Machine-learning estimates, not calculations

When a Li interstitial paired with an extra, interstitial Si atom in silicon is calculated with ML-estimated HSE06, the binding energy (attraction positive) for Li_i(+1) + Si_i(0) → Li_i–Si_i(+1) is 0.66 eV.

When a nearest-neighbor pair of a Fe atom at an interstitial site and a missing O atom in polar orthorhombic HfO2 is calculated with ML-HSE06, the pair binding energy at total charge -1 is 1.13 eV.

We ran ML-predicted HSE06 on a complex of Ag on the Ga site and substitutional Ca on the Ga sublattice in wurtzite GaN and found that its binding energy of the -3 complex is -0.83 eV.

When Ti in place of one Al atom next to interstitial Ni in α-Al2O3 is calculated with ML-HSE06, the Fermi-level-dependent binding energy at the valence band's top is -1.48 eV.

When the nearest-neighbour pair of B on the Ga sublattice and substitutional Al on the Ga site in zinc-blende GaAs is calculated with ML-HSE06, the binding energy with the Fermi level at the conduction band's bottom is -0.02 eV.

We ran surrogate HSE06 on Sr at a site normally held by Zr adjacent to O on the Zr sublattice in baddeleyite (ZrO2) and found that its binding energy (positive if they attract) (Fermi level at the host's own trapped hole's level) is 0.49 eV.

When a complex of chlorine on the carbon site and an extra, interstitial nickel atom in 3C-SiC is calculated with surrogate HSE06, the binding energy (positive if they attract) (between neutral defects) is 0.51 eV.